Properties predicted by machine learning for possibly hypothetical materials (not first-principles results):

compound, symmetry, functional, result
TaAgAu, Imm2, ML-r2SCAN, colour CIELAB (L*) 80
TlSe(211)/InP(110) heterostructure, -, ML-r2SCAN+rVV10 with HSE06 band edges, conduction offset (film less substrate) -0.4 eV
Fe₂W₃O₁₂, Pba2, ML-r2SCAN+U+rVV10, lead of parallel spins over the best other order -45 meV per magnetic atom
Si₂AuC, P4/nmm, ML-r2SCAN, volume 14 Å³/atom
SrMgOS, P4/nmm, ML-r2SCAN shifted to the HSE06 gap, direct absorption at 589 nm 0 per μm
AgPuSb₂S₆, P3̄1c, ML-r2SCAN+rVV10, hole mass (in the ab plane) 3 m_e
Mn5Si4C4, P-3m1, ML-r2SCAN, hydrostatic bulk modulus 193 GPa
C5H6NaP3O2, Fdd2, ML-r2SCAN+rVV10, Debye temperature 327 K
K12U2V4SnO24, P1, ML-r2SCAN, total infrared intensity 20171 km/mol
delta-Al(OH)₃, -, ML-r2SCAN, birefringence 0.01
Al₄B₂O₉, Pbam, ML-r2SCAN, predicted gap slope with log volume -6.8 eV
YFeSiN, P4/nmm, ML-r2SCAN, elastic constant (C66) 125 GPa
K₂Sn(SO₄)₂, R3̄m, ML-r2SCAN shifted to the HSE06 gap, efficiency of an ideal solar cell 0.5 μm thick by direct absorption 0 %
CaIn₂S₄, Fddd, ML-r2SCAN, elastic constant (C12) 26 GPa
"AlGaN₂(010) [wurtzite (10-10)] on a Pr₂O₂S(0001) substrate, coincidence cell 3", -, ML-r2SCAN+rVV10, shortest distance across 1.9 Å
Cs3NaSe2, Ibam, ML-r2SCAN and r2SCAN+rVV10, reflectance below the gap 0.10